Ga2Ba2O5 (#121) was studied in ML-HSE06, where its predicted band gap Eg equals 4.34 eV.
Within ML-r2SCAN, Mg2Ag5La (#71) is found to have a free-carrier plasma frequency of 5.07 eV.
Within ML-r2SCAN+rVV10, cubic PbTiO3(110) with a Ta2C(01-11) overlayer (remark: this method failed a lab check) is found to have a work of interfacial separation of 2.29 J/m².
amorphous Nb96Hf4 oxide was studied in ML-r2SCAN+rVV10 (remark: a learned potential made the glass), where its formation energy per atom (E_form) equals -2.87 eV/atom.
Within an ML model of the study of a defect (r2SCAN, against HSE06's band edges), a substitutional nickel impurity at the gallium site in Ga2GeS (#122) (remark: further charges may be stable) is found to have a defect formation energy E_f (EF at midgap, most favorable chemical potentials) of 2.03 eV.
Bi2Cr4Rb2Cs6SO18 (#11) was studied in ML-HSE06, where its high-frequency dielectric constant equals 2.95.
Sc2PaTe (P-6m2) was studied in ML-r2SCAN, where its bulk modulus equals 74 GPa.
Ti19Se12 (#12) was studied in ML-r2SCAN, where its bulk modulus equals 83 GPa.
Within ML-DD-RSH-CAM, Sb on Sn's site in ZnSnAs2 (I-42d) (remark: further charges may be stable) is found to have an E(+/0) - E_VBM of 0.85 eV.
Within ML-HSE06, Ni3SrBa2F12 (#166) is found to have a predicted band gap Eg of 6.22 eV.
H6C3NCl3O5 (#186) was studied in ML-r2SCAN+rVV10, where its average electron effective mass equals 5.5 mₑ.
amorphous Sb20In8Se72 was studied in ML-r2SCAN (remark: a learned potential made the glass), where its static dielectric constant equals 21.1.
LaMnRhPd (F-43m) was studied in ML-r2SCAN, where its predicted band gap Eg equals 0.00 eV.
Within ML-r2SCAN, a (3 0 1) slab of GaPt8 (#139) is found to have a surface energy γ of 1.60 J/m².
Within ML-r2SCAN+U, magnesium disulfate (#4) is found to have a bulk modulus of 37.3 GPa.
Within ML-r2SCAN, Ir6SrGe4 (#187) is found to have a bulk modulus of 219 GPa.
Within ML-HSE06, CaH6F8 (P-62c) is found to have a predicted band gap Eg of 10.14 eV.
Within ML-r2SCAN+rVV10, CsZnBi (P63/mmc) is found to have a bulk modulus of 23.9 GPa.
Y0.47Si0.45K0.08O1.645 glass was studied in ML-r2SCAN with HSE06's shift (remark: a learned potential made the glass; this method failed a lab check), where its predicted Tauc gap energy ET equals 6.16 eV.
a ScIr2/GaSb(001) Schottky junction was studied in ML-r2SCAN, where its areal energy density of the interface equals 0.50 J/m².
Ge3Pt3Ga (R-3m) was studied in ML-r2SCAN, where its free-carrier plasma frequency equals 4.94 eV.
a film of crystalline IrZrC2 on a-HfSiO4 was studied in ML-r2SCAN (remark: a learned potential made the glass), where its unrelaxed work of separation equals 1.34 J/m².
A substitutional nitrogen impurity at the oxygen site in mullite-type Al4Bi2O9 (under the most favorable growth conditions for the defect) was studied in ML-r2SCAN with HSE06 band edges (remark: further charges may be stable), where its energy of defect formation with the Fermi level at the gap centre equals 3.60 eV.
In0.66Sn0.18W0.16O1.83 glass was studied in ML-r2SCAN+rVV10 (remark: a learned potential made the glass), where its formation energy per atom (E_form) equals -1.88 eV/atom.
AgCeCaSe2S (#63) was studied in ML-r2SCAN+rVV10, where its average electron effective mass equals 1.18 mₑ.
Within ML-HSE06 + spin-orbit coupling, Hg0.5Zn0.5Se/In0.5Al0.5As0.8125P0.1875 on GaAs(001) (remark: this method failed a lab check) is found to have a conduction band discontinuity ΔEc (positive if higher in In0.5Al0.5As0.8125P0.1875) of 1.07 eV.
Within ML-r2SCAN, ordered Ga0.2Al0.8P (#4) is found to have an average linear thermal expansion coefficient at 300 K of 4.0 ppm/K.
Within ML-r2SCAN, RhPtGa4Ti2 (#156) is found to have an E_f of -0.67 eV/atom.
Within ML-RPBE, a (0 0 1) slab of TaTmGe (#129) is found to have a C adsorption energy (RPBE) of 2.80 eV.
YPtSb(110) with a TiB(101) overlayer was studied in ML-r2SCAN+rVV10 (remark: this method failed a lab check), where its work of interfacial separation equals 2.81 J/m².
LaY(PO4)2 (I-4) was studied in ML-r2SCAN, where its average electron effective mass equals 20.0 mₑ.
A tellurium self-interstitial in magnesium telluride (#186) was studied in ML-HSE06 (remark: further charges may be stable), where its E(+/0) - E_VBM equals 0.58 eV.